Neural-network predictions for materials that may not exist:

Formula; Space group; Method; Lowest photon energy with direct absorption coefficient α_dir ≥ 1 μm⁻¹ [eV]
monoclinic C₁₂H₁₂N₂Te₄S₂; C2/c; ML-r²SCAN+rVV10 shifted to the HSE06 gap; 2.1